Ru2Pd3Sb5(001) slab in #139; an ML model of the study of adsorption in HSE06+D4 (starting from r²SCAN's structures); adsorption energy of H by HSE06+D4 -0.1 eV
Sc2VN3(012) slab in #6; an ML model of the study of adsorption in HSE06+D4 (starting from r²SCAN's structures); adsorption energy of H by HSE06+D4 -0.3 eV
Ti7NbSb8(100) slab in #225; ML-r²SCAN; adsorption energy of H by r2SCAN -0.3 eV
Ca2Cu3(010) slab in #63; ML-r²SCAN; adsorption energy of O by r2SCAN -1.9 eV
K2AlF5(103) slab in #62; ML-r²SCAN; adsorption energy of C by r2SCAN 4.8 eV
ZrSiS in P4/nmm, (001) surface; an ML model of the study of adsorption in HSE06 (starting from r²SCAN's structures); adsorption energy of H by HSE06 1.0 eV
RbNiO2 in P-1, (111) surface; ML-RPBE; adsorption energy of H by RPBE -1.0 eV
InNb3Te3(50-2) slab in #11; an ML model of the study of adsorption in HSE06+D4 (starting from r²SCAN's structures); adsorption energy of H by HSE06+D4 -0.1 eV
CsNiSi3(001) slab in #107; an ML model of the study of adsorption in HSE06+D4 (starting from r²SCAN+rVV10's structures); adsorption energy of H by HSE06+D4 -0.2 eV
PdZn(0001) slab in #166; an ML model of the study of adsorption in HSE06 (starting from r²SCAN's structures); adsorption energy of H by HSE06 -0.2 eV
GeNiSi(210) slab in #62; ML-r²SCAN; adsorption energy of NH3 by r2SCAN -1.0 eV
Dy10Ti15Ge25Se20S3O2 in I-4m2, (100) surface; an ML model of the study of adsorption in HSE06+D4 (starting from r²SCAN+rVV10's structures); adsorption energy of CO by HSE06+D4 -1.3 eV